These calculated values have been blurred a little, so none is exact.

When crystalline MoTiC2 on amorphous HfO2 with 2 O/nm² between them (remark: a learned potential made the glass) is treated with approximate r²SCAN, the unrelaxed work of separation is 2.68 J/m².
The entry for a-HfO₂ covered by Ru₃Bi (remark: a learned potential made the glass) records the approximate r²SCAN unrelaxed work of separation as 0.23 J/m².
For Zr3Ti on amorphous ZrO2 (remark: a learned potential made the glass), the unrelaxed work of separation expected from approximate r²SCAN is about 4.98 J/m².
What does approximate r²SCAN+rVV10 give for the unrelaxed work of separation of 1L HfSe₂ contacted by TaS₂? about 0.30 J/m².
Note that the approximate r²SCAN unrelaxed work of separation for a-HfO₂ covered by crystalline TaWN₂, interfacial oxygen 2 nm⁻² (remark: a learned potential made the glass) is about 1.82 J/m².
Density functional theory with approximate r²SCAN puts the unrelaxed work of separation for a-HfO₂ covered by crystalline HfNb, interfacial oxygen 4.5 nm⁻² (remark: a learned potential made the glass) at about 3.2 J/m².
[approximate r²SCAN+rVV10] The unrelaxed work of separation for 1L PtSe₂ contacted by Ag(100) is 0.94 J/m².
